Predictions of a model fitted to DFT for materials that may not exist

We ran ML-r²SCAN+rVV10 on scandium fluoride (110)/RbLaO2 (10-14) (remark: this method failed a lab check) and found that its interfacial work of separation is 0.9 J m-2.

When a (0001)-oriented surface of YMgAu2Zn2 intermetallic (space group P-3m1, #164) is calculated with ML-r²SCAN, the surface energy is 1.1 J m-2.

When MgTi3Se6 (space group P-31m) is calculated with ML-r²SCAN+rVV10, the estimated Eg is 0.0 eV.

When the tantalum gallium telluride Ta4GaTe2 (space group I4/mmm, #139) is calculated with ML-r²SCAN, the E_f is -0.3 eV atom⁻¹.

We ran ML-r²SCAN with HSE06 band edges on a film of chromium diboride on silicon (110) (remark: this method failed a lab check) and found that its n-type Schottky barrier height is 0.5 eV.

We ran ML-r²SCAN on Er6Si3Sn2 (space group P-3m1, #164) and found that its E_f is -0.8 eV atom⁻¹.

When Zn5Pd intermetallic (space group Cmmm, #65) is calculated with ML-r²SCAN, the E_f is -0.2 eV atom⁻¹.

We ran ML-r²SCAN+U and HSE06 on the cobalt gallium oxide CoGaO3 (space group R-3, #148) and found that its ε(0) is 11.